Estimates, from a fitted model

Each compound, then its ML-estimated room-temperature thermal conductivity [W/m·K]
Dy2 Er2 Ge6 Lu2 O21 = 3.09
Cl6 Dy1 H11 Ho2 O25 = 1.32
Sn1 Te3 Zr1 (Pnma) = 1.03
Cu2 O7 Ta2 = 3.17
Br3 Co1 H12 N4 = 1.80
Cs0.9K0.1Sn2Cl5 = 0.498
As2S2Se = 1.50
Eu2Cu12P7 (P63/m) = 11.1